Predictions of a model fitted to DFT for known or invented materials

Calculations on orthorhombic TlGa3B4N2O15 (Cmm2, orthorhombic) with ML-r2SCAN meta-GGA yield a piezoelectric voltage constant g33 maximized over crystal orientation of 60 mV m/N.

With ML-r2SCAN meta-GGA, we obtain for RbBe2F5 (C2) a piezoelectric voltage constant g33 maximized over crystal orientation of 57 mV m/N.

Calculations on Ni3WO6 (R3) with ML-r2SCAN+U and HSE06 yield a piezoelectric voltage constant g33 maximized over crystal orientation of 52 mV m/N.

Calculations on rhombohedral Mn2CrNi3As2O14 (R3, rhombohedral) with ML-r2SCAN+U and HSE06 yield a piezoelectric voltage constant g33 maximized over crystal orientation of 18 mV m/N.

Calculations on monoclinic magnesium zinc oxide (Mg2ZnO3) (Cc, monoclinic) with ML-r2SCAN meta-GGA yield a piezoelectric voltage constant g33 maximized over crystal orientation of 89 mV m/N.

With ML-r2SCAN meta-GGA, we obtain for orthorhombic strontium titanium oxide (Sr3Ti2O7) (Cmc21, orthorhombic) a piezoelectric voltage constant g33 maximized over crystal orientation of 35 mV m/N.

Calculations on cubic silver yttrium selenide (AgY5Se8) (F-43m, cubic) with ML-r2SCAN meta-GGA yield a piezoelectric voltage constant g33 maximized over crystal orientation of 13 mV m/N.

With ML-r2SCAN+rVV10 and r2SCAN, we obtain for orthorhombic sodium tetrabromogallate (NaGaBr4) (P212121, orthorhombic) a piezoelectric voltage constant g33 maximized over crystal orientation of 54 mV m/N.